Surrogate-model predictions

formula & space group & case & theory & remark & result \\
\hline
beta-Si3N4 & P63/m & substitutional Ag on the Si site and Ga occupying one Si site side by side & ML-predicted HSE06 & - & binding energy for Ag_Si(-1) + Ga_Si(-1) → Ag_Si–Ga_Si(-2) -0.3 eV \\
cubic BN & - & Y on the B site beside S at a N site & ML-predicted HSE06 & shallow levels aren't counted & transition level above valence band (+1/0) 5.49 eV \\
Al2O3 & R-3c & Cu migration by the interstitial mechanism, corundum, charge 0 & surrogate HSE06 & - & activation energy for migration 1.44 eV \\
α-quartz SiO2 & - & N on O's site next to interstitial Si & ML-estimated HSE06 & - & energy lowering upon pairing, N_O(-1) + Si_i(+2) → N_O–Si_i(+1) 4.51 eV \\
2H-AlN & - & In on Al's site next to Li on Al's site & ML-HSE06 & - & binding energy (attraction positive) for In_Al(0) + Li_Al(-2) → In_Al–Li_Al(-2) 0.02 eV \\
zircon, ZrSiO4 & - & complex of Al at a Zr site and a C atom at an interstitial site & ML-HSE06 & - & binding energy (positive if they attract) (Al_Zr(-1) + C_i(0) → Al_Zr–C_i(-1)) 0.92 eV \\
bixbyite In2O3 & - & Ge on In's site next to interstitial Mn & ML-predicted HSE06 & - & binding energy for E_F pinned at mid-gap -0.31 eV \\
zinc-blende GaAs & F-43m & Be on Ga's site next to interstitial vanadium (V, which isn't a vacancy) & ML-estimated HSE06 & - & association energy ($\mathrm{Be_{Ga}}^{-}$ + $\mathrm{vanadium_{i}}^{+}$ → ($\mathrm{Be_{Ga}}$–$\mathrm{vanadium_{i}}$)$^{0}$, positive = bound) 0.54 eV \\